ML-DFT (r2SCAN) gives a-Si0.39Al0.4Ti0.21Ox (remark: a learned potential made the glass) a predicted E_g including tail states of 3.08 eV.